According to ML-r2SCAN, NaTh<sub>2</sub>AgP<sub>2</sub>O<sub>2</sub> (space group P-4m2) has a bulk modulus of 96 GPa.

According to ML-r2SCAN, Mg<sub>6</sub>InGa<sub>3</sub>CoSn<sub>5</sub> (space group Immm) has a formation energy of -0.06 eV/atom.

At the ML-HSE06 level, amorphous titanium scandium silicon oxide (Sc/(Ti+Sc+Si) = 0.12, Si/(Ti+Sc+Si) = 0.09) (remark: a learned potential made the glass) shows an estimated gap with tail states of 3.93 eV.

At the ML-r²SCAN+U level, YCoTiO5 (space group P-1) shows an estimated band gap of 2.00 eV.

According to ML-r2SCAN, RaSn<sub>7</sub>N<sub>10</sub> (radium tin nitride) (space group Pc) has an electronic permittivity of 6.58.

At the ML-r2SCAN level, Ti2GaP (space group R-3m) shows a formation energy of -0.87 eV/atom.

According to ML-r²SCAN+rVV10, Sr<sub>4</sub>P<sub>3</sub> (strontium phosphide) (space group I-43d) has an estimated band gap of 0.00 eV.

According to ML-PBEsol, ScHf<sub>2</sub>ZnN (scandium hafnium zinc nitride) (space group P-1) has a resistivity at 300 K of 54 μΩ cm.